Predictions of a model fitted to DFT for real and hypothetical materials

According to ML-r2SCAN, non-crystalline 46MgO·31TiO$_2$·23SiO$_2$ (remark: a learned potential made the glass) has a formation energy of -2.99 eV/atom.
According to ML-r2SCAN, amorphous La49In43Si4Ti4 oxide (remark: a learned potential made the glass) has a formation energy of -2.78 eV/atom.
According to ML-r²SCAN+D3, non-crystalline Ge$_{14}$Sb$_4$Te$_{82}$ (remark: a learned potential made the glass) has a formation energy of 0.08 eV/atom.
According to ML-r2SCAN, non-crystalline 31.6Ta$_2$O$_5$·52.9SiO$_2$·15.4Y$_2$O$_3$ (remark: a learned potential made the glass) has a formation energy of -3.12 eV/atom.
According to ML-r2SCAN, non-crystalline (SiO$_2$)$_{0.89}$(SrO)$_{0.11}$ (remark: a learned potential made the glass) has a formation energy of -2.96 eV/atom.
At the ML-r²SCAN+D3 level, non-crystalline Ge$_7$Si$_{19}$Se$_{62}$S$_{12}$ (remark: a learned potential made the glass) shows a formation energy of -0.29 eV/atom.
According to ML-r²SCAN+D3, non-crystalline Ge$_8$As$_{27}$Se$_{65}$ (remark: a learned potential made the glass) has a formation energy of -0.06 eV/atom.
At the ML-r²SCAN+D3 level, amorphous Ge25Si75 (remark: a learned potential made the glass) shows a formation energy of -0.46 eV/atom.
According to ML-r²SCAN+D3, non-crystalline Ge$_{31}$Sb$_8$Se$_{61}$ (remark: a learned potential made the glass) has a formation energy of -0.18 eV/atom.
According to ML-r2SCAN, amorphous Si72Ti23Al5 oxynitride with 28% N (remark: a learned potential made the glass) has a formation energy of -2.35 eV/atom.
According to ML-r2SCAN, non-crystalline 31.4Y$_2$O$_3$·54SiO$_2$·14.6Al$_2$O$_3$ (remark: a learned potential made the glass) has a formation energy of -3.36 eV/atom.
According to ML-r2SCAN, amorphous Si61Sr39 oxynitride with 16% N (remark: a learned potential made the glass) has a formation energy of -2.78 eV/atom.
According to ML-r2SCAN, non-crystalline 58MgO·29SiO$_2$·13SrO (remark: a learned potential made the glass) has a formation energy of -2.98 eV/atom.
According to ML-r2SCAN, non-crystalline 34.2Al$_2$O$_3$·65.8GeO$_2$ (remark: a learned potential made the glass) has a formation energy of -2.59 eV/atom.
At the ML-r2SCAN level, non-crystalline 53.8La$_2$O$_3$·27.7SiO$_2$·18.5TiO$_2$ (remark: a learned potential made the glass) shows a formation energy of -3.47 eV/atom.
According to ML-r²SCAN+D3, non-crystalline Ge$_{34}$Si$_8$As$_{24}$Se$_{34}$ (remark: a learned potential made the glass) has a formation energy of -0.06 eV/atom.
At the ML-r2SCAN level, amorphous Sr43Si36Mg21 oxynitride with 23% N (remark: a learned potential made the glass) shows a formation energy of -2.61 eV/atom.
According to ML-r2SCAN, non-crystalline 32.8Al$_2$O$_3$·50.7SiO$_2$·16.4Y$_2$O$_3$ (remark: a learned potential made the glass) has a formation energy of -3.21 eV/atom.
According to ML-r2SCAN, non-crystalline 26.5Al$_2$O$_3$·37.1SrO·30.5SiO$_2$·6Y$_2$O$_3$ (remark: a learned potential made the glass) has a formation energy of -3.23 eV/atom.
According to ML-r²SCAN+D3, non-crystalline Sb$_{21}$Se$_{29}$S$_{50}$ (remark: a learned potential made the glass) has a formation energy of -0.02 eV/atom.
At the ML-r2SCAN level, amorphous Si92Mo8 oxide (remark: a learned potential made the glass) shows a formation energy of -2.86 eV/atom.
According to ML-r2SCAN, non-crystalline Si$_{0.77}$Sr$_{0.23}$O$_{1.201}$N$_{0.379}$ (remark: a learned potential made the glass) has a formation energy of -2.52 eV/atom.
According to ML-r2SCAN, La0.79Ge0.21O1.33N0.18 glass (remark: a learned potential made the glass) has a formation energy of -2.96 eV/atom.
At the ML-r2SCAN level, non-crystalline Al$_{0.33}$Sc$_{0.29}$Si$_{0.26}$Ti$_{0.12}$O$_{1.127}$N$_{0.376}$ (remark: a learned potential made the glass) shows a formation energy of -2.71 eV/atom.